Estimates for ideal, clean interfaces

[ML-estimated r²SCAN+rVV10] Pt₂Ge₃(100)/MnPS₃(001) junction (remark: this method failed a lab check: work of separation): interfacial work of separation = 0.8 J/m2
[ML-estimated r²SCAN+rVV10] Nb₂GaC(0001)/ZnO(0001)B junction (remark: this method failed a lab check: work of separation): interfacial work of separation = 3.9 J/m2
[ML-estimated r²SCAN+rVV10] NdCd(100)/MgAu(110) junction: interfacial work of separation = 2 J/m2
[ML-estimated r²SCAN+rVV10] Ir₄Si₅(100)/LaAsTe(100) junction (remark: this method failed a lab check: work of separation): interfacial work of separation = 1.2 J/m2
[ML-estimated r²SCAN+rVV10] Ia-3 Y2O3(110) on F-43m GaP(110): interfacial work of separation = 1.5 J/m2
[ML-estimated r²SCAN+rVV10] t-ZrO₂(001)/PbClF(001) junction: interfacial work of separation = 0.3 J/m2
[ML-estimated r²SCAN+rVV10] Cr(100)/CuGaS₂(110) junction (remark: this method failed a lab check: work of separation): interfacial work of separation = 1.9 J/m2
[ML-estimated r²SCAN+rVV10] Cr(100)/NbGa₃(001) junction: interfacial work of separation = 3 J/m2
[ML-estimated r²SCAN+rVV10] Nb₃S₄(112̄0)/YB₂(112̄0) junction: interfacial work of separation = 1.5 J/m2
[ML-estimated r²SCAN+rVV10] ScSi(111)/HfS₃(001) junction (remark: this method failed a lab check: work of separation): interfacial work of separation = 1 J/m2
[ML-estimated r²SCAN+rVV10] SrMg(110)/Xe(110) junction (remark: this method failed a lab check: work of separation): interfacial work of separation = 0.1 J/m2
[ML-estimated r²SCAN+rVV10] PdCoO₂(011̄5)/hexagonal NbN(101̄2) junction: interfacial work of separation = 4 J/m2
[ML-estimated r²SCAN+rVV10] Sm₂O₂Se(011̄1)/ZnSe(110) junction: interfacial work of separation = 0.5 J/m2
[ML-estimated r²SCAN+rVV10] Pm-3m TiIr3(110) on I-4 ZnGa2Se4(100) (remark: this method failed a lab check: work of separation): interfacial work of separation = 1.9 J/m2
[ML-estimated r²SCAN+rVV10] Pm-3m YMg(100) on P63/mmc AlTi4N3(0001): interfacial work of separation = 2.9 J/m2
[ML-estimated r²SCAN+rVV10] Fe₂B(001)/Hf(101̄0) junction: interfacial work of separation = 4.4 J/m2
[ML-estimated r²SCAN+rVV10] SrGa₄(112)/CaHBr(001) junction (remark: this method failed a lab check: work of separation): interfacial work of separation = 0.3 J/m2
[ML-estimated r²SCAN+rVV10] CuGaO₂(011̄2)/BaS(100) junction: interfacial work of separation = 0.7 J/m2
[ML-estimated r²SCAN+rVV10] ScS(100)/HfN(100) junction: interfacial work of separation = 0.9 J/m2
[ML-estimated r²SCAN+rVV10] Sr₂Nb₅O₉(001)/LaSF(001) junction (remark: this method failed a lab check: work of separation): interfacial work of separation = 1.4 J/m2
[ML-estimated r²SCAN+rVV10] W₂C(101)/YPO₄(100) junction (remark: this method failed a lab check: work of separation): interfacial work of separation = 1.5 J/m2
[ML-estimated r²SCAN+rVV10] Ag(110)/CoGe₂(110) junction: interfacial work of separation = 2.1 J/m2
[ML-estimated r²SCAN+rVV10] triclinic HfZrO₄(110) [baddeleyite (110)]/YPO₄(110) junction: interfacial work of separation = 1.6 J/m2
[ML-estimated r²SCAN+rVV10] I4/mmm WSi2(001) on P4/nmm PbClF(001) (remark: this method failed a lab check: work of separation): interfacial work of separation = 0.4 J/m2